Formula & Method & Remark & Young's modulus [GPa] \\
\hline
amorphous Ni92Ca8 oxynitride with 80% N & ML-r2SCAN+rVV10 & a learned potential made the glass & 101 \\